Surrogate-model predictions

* monoclinic hafnium oxide (space group P2<sub>1</sub>/c), F–Cu defect pair (F<sub>O</sub>–Cu<sub>i</sub>): ML-DFT-HSE06 (remark: shallow levels aren't counted) (-2/0) charge transition level below the CBM 0.32 eV